Properties predicted by machine learning for materials that may not exist (not calculations):

compound  functional  remark  result
Si0.8Y0.2O1.9/4H-SiC interface  ML-r²SCAN with hybrid band edges  a learned potential made the glass; this method failed a lab check  ΔE_c (Si0.8Y0.2O1.9 minus 4H-SiC) 2.4 eV
Zr0.3Si0.7O2/Ge interface  ML-r²SCAN with hybrid band edges  a learned potential made the glass; this method failed a lab check  ΔE_c (Si0.7Zr0.3O2 minus Ge) 3.7 eV
Si0.6Mg0.4O1.6/monolayer WSe2 interface  ML-r²SCAN with hybrid band edges  a learned potential made the glass; this method failed a lab check  ΔE_c (Si0.6Mg0.4O1.6 minus WSe2) 2.1 eV
Al2Si2O7/4H-SiC interface  ML-r²SCAN with hybrid band edges  a learned potential made the glass; this method failed a lab check  ΔE_c (Al2Si2O7 minus 4H-SiC) 1.9 eV
Ga0.7Zr0.3O1.65/Si interface  ML-r²SCAN with hybrid band edges  a learned potential made the glass; this method failed a lab check  ΔE_c (Ga0.7Zr0.3O1.65 minus Si) 0.2 eV
AlN0.14O1.29/monolayer MoS2 interface  ML-r²SCAN with hybrid band edges  a learned potential made the glass; this method failed a lab check  ΔE_c (Al1O1.29N0.14 minus MoS2) 2.1 eV
Zr0.7La0.3O1.85/GaSb interface  ML-r²SCAN with hybrid band edges  a learned potential made the glass; this method failed a lab check  ΔE_c (Zr0.7La0.3O1.85 minus GaSb) 2.0 eV
Bi0.6Si0.4O1.03N0.44/GaN interface  ML-r²SCAN with hybrid band edges  a learned potential made the glass; this method failed a lab check  ΔE_c (Bi0.6Si0.4O1.03N0.44 minus GaN) 0.6 eV